Machine-learning estimates, not calculations

With surrogate HSE06, we obtain for C on Hf's site next to In on Hf's site in monoclinic HfO2 a pair binding energy (C_Hf(+1) + In_Hf(-1) → C_Hf–In_Hf(0)) of 0.75 eV. Calculations on the nearest-neighbour pair of In occupying one Al site and substitutional Ga on the Al site in α-Al2O3 in R-3c with ML-predicted HSE06 (remark: shallow levels aren't counted) yield a transition level above valence band (+1/0) of 0.25 eV. Calculations on Zr_C + V_C complex in charge state -1 in SiC in P63mc (4H) with estimated r2SCAN yield a hopping barrier for long-range diffusion of 4.58 eV. Calculations on the Ga-on-Zr substitution paired with substitutional Re on the Zr site at nearest-neighbour distance in m-ZrO2 with surrogate HSE06 (remark: shallow levels aren't counted) yield a (+2/+1) level measured from the valence band maximum of 2.43 eV. Calculations on Li on Si's site next to interstitial Na in alpha-quartz SiO2 in P3221 with ML-HSE06 (remark: shallow levels aren't counted) yield a position of the +2/+1 level above the VBM of 0.22 eV.